Rough figures, taken from calculations and perturbed at random

Within approximate hybrid DFT (HSE06), a complex of a nitrogen substitutional on oxygen and a nitrogen substitutional on oxygen in InGaZnO4 [P2/m] (compositionally ordered alloy) is found to have a (2+/1+) thermodynamic transition level below the conduction band edge of 0.78 eV.
A complex of a carbon substitutional on boron and a hydrogen interstitial defect in zinc-blende BN was studied in approximate hybrid DFT (HSE06), where its (1+/0) thermodynamic transition level below the conduction band edge equals 2.88 eV.